{"compound": "CaRhPd2In4", "space_group": "R-3m", "method": "ML-DFT (r2SCAN)", "real relative permittivity (n² − k²) at 633 nm": -5.5}
{"compound": "RuTiAl", "space_group": "P63/mmc", "method": "ML-DFT (r2SCAN)", "real relative permittivity (n² − k²) at 633 nm": 3.8}
{"compound": "Ba4Ca2Ag3Pd9", "space_group": "P63/mmc", "method": "ML-DFT (r2SCAN)", "real relative permittivity (n² − k²) at 633 nm": 1.0}
{"compound": "MgZrP", "space_group": "P4/nmm", "method": "ML-DFT (r2SCAN)", "real relative permittivity (n² − k²) at 633 nm": 11.2}